Machine-learning estimates, not calculations

| Crystal | Functional | Remark | Result |
|---|---|---|---|
| V(110)/Al(110) interface | ML-r²SCAN+rVV10 | - | work of interfacial separation 3.54 J m⁻² |
| Im-3m Na(100) on C2/m CuNbO3(110) | ML-r²SCAN+rVV10 | this method failed a lab check: work of separation | work of interfacial separation 1.17 J m⁻² |
| P21/c Co2Al9(101) on Fm-3m PbS(110) | ML-r²SCAN+rVV10 | this method failed a lab check: work of separation | work of interfacial separation 1.29 J m⁻² |
| FeRh(100)/WN(10-10) interface | ML-r²SCAN+rVV10 | - | work of interfacial separation 4.55 J m⁻² |
| NbAs(001)/monoclinic HfZrO4(001) [ferroelectric hafnia (100)] interface | ML-r²SCAN+rVV10 | this method failed a lab check: work of separation | work of interfacial separation 2.46 J m⁻² |
| SnO2(110)/Ca3SnO(110) interface | ML-r²SCAN+rVV10 | - | work of interfacial separation 2.04 J m⁻² |
| TiN(100)/SrTe(100) interface | ML-r²SCAN+rVV10 | this method failed a lab check: work of separation | work of interfacial separation 0.5 J m⁻² |
| IrGe4(0001)/Cr3C(010) interface | ML-r²SCAN+rVV10 | - | work of interfacial separation 4.25 J m⁻² |
| YMg(100)/SrWO4(101) interface | ML-r²SCAN+rVV10 | this method failed a lab check: work of separation | work of interfacial separation 1.22 J m⁻² |
| Cu6Sn5(001)/Co2Si(101) interface | ML-r²SCAN+rVV10 | - | work of interfacial separation 3.04 J m⁻² |
| P63/mmc Ta2GaC(0001) on P63/mcm Zr5Si3(0001) | ML-r²SCAN+rVV10 | - | work of interfacial separation 4.55 J m⁻² |
| Re(10-10)/BeO(0001)B interface | ML-r²SCAN+rVV10 | this method failed a lab check: work of separation | work of interfacial separation 2.07 J m⁻² |
| Ti3B4(001)/Sr3SiO(010) interface | ML-r²SCAN+rVV10 | this method failed a lab check: work of separation | work of interfacial separation 1.14 J m⁻² |
| CuAu3(111)/Sr2Nb2O7(010) interface | ML-r²SCAN+rVV10 | this method failed a lab check: work of separation | work of interfacial separation 0.56 J m⁻² |
| CuPd(110) on Ti-ended PbTiO3(100) (tetragonal perovskite structure) | ML-r²SCAN+rVV10 | this method failed a lab check: a work of adhesion's change between two substrates | work of separation (WoS) 1.35 J m⁻² |
| LaPt2(110)/Ca(110) interface | ML-r²SCAN+rVV10 | - | work of interfacial separation 2.33 J m⁻² |
| P63mc CdS(0001)A on R-3m Sr2NI(0001) | ML-r²SCAN+rVV10 | - | work of interfacial separation 0.75 J m⁻² |
| Fm-3m Ir(100) on Cmcm Hf3AlN(010) | ML-r²SCAN+rVV10 | - | work of interfacial separation 6.47 J m⁻² |
| Li(110)/CaTi2O4(021) interface | ML-r²SCAN+rVV10 | - | work of interfacial separation 2.09 J m⁻² |
| Mo5Ge3(110)/ScAlN2(110) [wurtzite (10-10)] interface | ML-r²SCAN+rVV10 | this method failed a lab check: work of separation | work of interfacial separation 2.24 J m⁻² |
| ZrO2-terminated BaZrO3(001) covered by Ca(111) | ML-r²SCAN+rVV10 | this method failed a lab check: a work of adhesion's change between two substrates | work of separation (WoS) 1.23 J m⁻² |
| Cu2SnTe3(101)/Li3N(11-20) interface | ML-r²SCAN+rVV10 | this method failed a lab check: work of separation | work of interfacial separation 1.37 J m⁻² |
| P21/m HfS3(001) on Pnma Cs2S(100) | ML-r²SCAN+rVV10 | - | work of interfacial separation 0.33 J m⁻² |
| Fd-3m YPt2(110) on I4/mcm Mo5Si3(110) | ML-r²SCAN+rVV10 | - | work of interfacial separation 3.78 J m⁻² |
| Bi(01-15)/Pt(100) interface | ML-r²SCAN+rVV10 | - | work of interfacial separation 2.69 J m⁻² |
| Th(100)/rhombohedral Ga2O3(0001) interface | ML-r²SCAN+rVV10 | this method failed a lab check: work of separation | work of interfacial separation 2.54 J m⁻² |
| K(100)/MgGeN2(010) interface | ML-r²SCAN+rVV10 | this method failed a lab check: work of separation | work of interfacial separation 0.57 J m⁻² |
| P21/c As2Se3(010) on I4/mmm Ba2SnO4(001) | ML-r²SCAN+rVV10 | - | work of interfacial separation 0.42 J m⁻² |
| Sn(110)/KAuO2(010) interface | ML-r²SCAN+rVV10 | this method failed a lab check: work of separation | work of interfacial separation 0.3 J m⁻² |
| Ti2GaC(0001)/Zr5Al3C(0001) interface | ML-r²SCAN+rVV10 | - | work of interfacial separation 3.83 J m⁻² |
| Pa-3 PdAs2(100) on P4/mbm Mo3B2(100) | ML-r²SCAN+rVV10 | - | work of interfacial separation 3.09 J m⁻² |
| Cmcm NbB(111) on Fm-3m Cu(111) | ML-r²SCAN+rVV10 | - | work of interfacial separation 3.61 J m⁻² |